Estimates, from a fitted model

Columns: ML-estimated volume per atom [Å³]; ML-estimated room-temperature thermal conductivity [W/(m K)]; ML-estimated modulus of compression [gigapascals]
Rb2Ho2Lu2TeO10 is 14.51 1.47 120
InTaSi is 17.79 16.8 140
ZnIn4I6 is 36.9 0.389 16
MoH2PbO5 is 13.08 1.28 35
Co29Y3Si4B10 is 10.68 8.4 200
Tm2Sn2Pb is 25.9 15.5 62
Ru2Ga7Y3 is 18.22 14.3 110
La3TiH3O8 is 12.15 1.59 90
Tb0.8Ba0.2S2 is 22.3 1.15 67
CoAg2GeSe4 is 23.8 0.52 50
BaF4Gd is 16.95 2.09 60
SbTe3O3F15 is 15.51 1.05 17
MnS2O3 is 14.97 2.83 50
C7Se2Cl5N2 is 19.02 1.99 10
K2MnV4S12 (P21/c) is 22.6 1.64 24
MgK2Si2O6 is 13.57 2.35 72